Approximate values from a learned model for known or invented materials.

crystal  symmetry  case  method  defect formation energy [eV]
Ag2BaSe2  Pnma, no. 62  neutral V_Ag, Ag-rich  ML-r2SCAN+rVV10  0.44
GaN2SnTi4  P-6m2, no. 187  neutral V_N, N-rich  ML-r²SCAN  4.23
OZr4  R-3m, no. 166  neutral V_O, O-rich  ML-r²SCAN  5.96
Hf2N4Zr  I-42d, no. 122  neutral V_Zr, Zr-rich  ML-r²SCAN  9.14
AgNbO7Pt2  Cmcm, no. 63  neutral V_O, O-rich  ML-r2SCAN+rVV10  2.28
O25S2Se3W5  P2_1/m, no. 11  neutral V_O, O-rich  ML-r²SCAN  1.87
LuBO3 (lutetium borate)  P1, no. 1  neutral V_B, B-rich  ML-r²SCAN  9.33
Sc3TiN4  R-3m  neutral N vacancy, N-rich  ML-r²SCAN  3.86